Every entry in this file is a machine-learned estimate of what the listed functional would return, not a calculated or measured result. Some random noise has been added.

Property: interfacial dopant segregation energy; system: substitutional Se at the interface between Mo3Ge (A15) and SiGe(110) (remark: an idealized interface); surrogate DFT (r2SCAN) value: -2.4 eV.
System: the Te_Ge substitutional defect located at the Ge(110)/La boundary (remark: an idealized interface); functional: surrogate DFT (r2SCAN); best-site segregation energy (interface minus semiconductor interior): -3.1 eV.
The value we adopt for the surrogate DFT (r2SCAN) interfacial dopant segregation energy of substitutional N at the junction of ErAs (rock salt) and Si(100) (remark: an idealized interface) is -2.3 eV.
Result for an interface between Pt2Ge (Fe2P type) and Si(111) containing Se on the Si sublattice (remark: an idealized interface), surrogate DFT (r2SCAN) level, segregation energy per atom (most stable interface position minus a position inside the semiconductor): -2.1 eV.
For the Al interstitial at the Ru/Ge(100) interface (remark: an idealized interface), the surrogate DFT (r2SCAN) solute segregation energy (energy with the dopant at its preferred interface site less that with it in the semiconductor) is -2.8 eV.
What does surrogate DFT (r2SCAN) give for the segregation energy per dopant atom of a substitutional Al atom at the Si(111) face beneath a layer of HfRh (remark: an idealized interface)? -1.64 eV.
Checked the surrogate DFT (r2SCAN) segregation energy (best interface site versus semiconductor bulk, negative values favour pile-up) for the Pt interstitial at the interface between MgGa2 and Si(111) (remark: an idealized interface) and got -1.92 eV.
Within surrogate DFT (r2SCAN), the segregation energy (final minus initial energy as the dopant leaves the semiconductor interior for the best interface site) for the Ru_i defect at the junction of WGe2 and Si(111) (remark: an idealized interface) comes to -2.3 eV.
Checked the surrogate DFT (r2SCAN) segregation energy for Nb at an interstitial site at the interface that Ge(100) forms with CoSi (FeSi type) (remark: an idealized interface) and got -3.2 eV.
Here the segregation energy (minimum dopant energy over interface sites minus its energy within the semiconductor) for the Fe interstitial in the interfacial region of V3Ge/Si(100) (remark: an idealized interface) is given by surrogate DFT (r2SCAN) as -1.38 eV.
The surrogate DFT (r2SCAN) prediction for the segregation energy (best interface site versus semiconductor bulk, negative values favour pile-up) of TaB2 (AlB2 type) on Si(110) with Sn occupying one Si site at the interface (remark: an idealized interface) is -0.3 eV.
